Compound; Theory; Remark; Result
amorphous As₀.₄₅Se₀.₂₁Te₀.₁₉Si₀.₁₅; ML-r²SCAN+D3; a learned potential made the glass; predicted energy gap excluding band tails 1.43 eV
amorphous Te₀.₈₈Sb₀.₁₂; ML-HSE06 hybrid DFT; a learned potential made the glass; predicted energy gap excluding band tails 1.05 eV
amorphous Al55Ta33Ge12 oxide; ML-r2SCAN meta-GGA; a learned potential made the glass; predicted electronic band gap taking tail states into account 3.85 eV
amorphous Al₀.₆Mg₀.₃₄Si₀.₀₆O₁.₃₆; ML-r2SCAN meta-GGA; a learned potential made the glass; predicted electronic band gap taking tail states into account 3.86 eV
amorphous Al₀.₄Si₀.₃₇Ta₀.₂₃O₁.₉₂; ML-HSE06 hybrid DFT; a learned potential made the glass; predicted electronic band gap taking tail states into account 4.98 eV
amorphous silicon scandium aluminum oxynitride (Sc/(Si+Sc+Al) = 0.13, Al/(Si+Sc+Al) = 0.06, N/(N+O) = 0.26); ML-HSE06 hybrid DFT; a learned potential made the glass; predicted electronic band gap taking tail states into account 4.45 eV
amorphous Y54Si46 oxynitride with 28% N; ML-HSE06 hybrid DFT; a learned potential made the glass; predicted electronic band gap taking tail states into account 4.35 eV
amorphous Ti₀.₅₄Si₀.₄₆O₂; ML-HSE06 hybrid DFT; a learned potential made the glass; predicted electronic band gap taking tail states into account 4.35 eV
amorphous Si₀.₈₃Y₀.₁₃Sc₀.₀₄O₁.₉₂; ML-HSE06 hybrid DFT; a learned potential made the glass; predicted electronic band gap taking tail states into account 6.00 eV
amorphous Ga₀.₇₉As₀.₂₁; ML-r²SCAN+D3; a learned potential made the glass; predicted energy gap excluding band tails 1.67 eV
amorphous Se58Ta36Y6 oxide; ML-HSE06 hybrid DFT; a learned potential made the glass; predicted electronic band gap taking tail states into account 4.32 eV
amorphous Te₀.₅₁Ge₀.₂₈Ga₀.₂₁; ML-r²SCAN+D3; a learned potential made the glass; predicted energy gap excluding band tails 1.14 eV
amorphous silicon tantalum oxynitride (Ta/(Si+Ta) = 0.22, N/(N+O) = 0.18); ML-HSE06 hybrid DFT; a learned potential made the glass; predicted electronic band gap taking tail states into account 3.63 eV
amorphous Mg₀.₆₇Al₀.₂₃Ti₀.₁O₁.₂₁; ML-r2SCAN meta-GGA; a learned potential made the glass; predicted electronic band gap taking tail states into account 3.42 eV
amorphous silicon magnesium oxynitride (Mg/(Si+Mg) = 0.3, N/(N+O) = 0.18); ML-HSE06 hybrid DFT; a learned potential made the glass; predicted electronic band gap taking tail states into account 4.60 eV
amorphous silicon aluminum oxynitride (Al/(Si+Al) = 0.43, N/(N+O) = 0.32); ML-HSE06 hybrid DFT; a learned potential made the glass; predicted electronic band gap taking tail states into account 4.53 eV
amorphous Mg₀.₄₄Si₀.₃₃Al₀.₂₃O₁.₄₅; ML-r2SCAN meta-GGA; a learned potential made the glass; predicted electronic band gap taking tail states into account 4.14 eV
amorphous Si48Au39Ti9Al4 oxide; ML-r2SCAN meta-GGA; a learned potential made the glass; predicted electronic band gap taking tail states into account 2.75 eV
amorphous La57S43 oxynitride with 22% N; ML-r2SCAN meta-GGA; a learned potential made the glass; predicted electronic band gap taking tail states into account 3.17 eV
amorphous silicon strontium oxynitride (Sr/(Si+Sr) = 0.29, N/(N+O) = 0.29); ML-r2SCAN meta-GGA; a learned potential made the glass; predicted electronic band gap taking tail states into account 3.40 eV
amorphous silicon scandium tantalum oxynitride (Sc/(Si+Sc+Ta) = 0.22, Ta/(Si+Sc+Ta) = 0.14, N/(N+O) = 0.16); ML-r2SCAN meta-GGA; a learned potential made the glass; predicted electronic band gap taking tail states into account 3.24 eV
amorphous S₀.₈₁Sb₀.₁₂Te₀.₀₇; ML-HSE06 hybrid DFT; a learned potential made the glass; predicted energy gap excluding band tails 2.12 eV
amorphous Si₀.₆₅La₀.₂₈Ti₀.₀₇O₁.₈₆; ML-HSE06 hybrid DFT; a learned potential made the glass; predicted electronic band gap taking tail states into account 5.11 eV
amorphous gallium tantalum aluminum oxynitride (Ta/(Ga+Ta+Al) = 0.37, Al/(Ga+Ta+Al) = 0.04, N/(N+O) = 0.31); ML-r2SCAN meta-GGA; a learned potential made the glass; predicted electronic band gap taking tail states into account 2.75 eV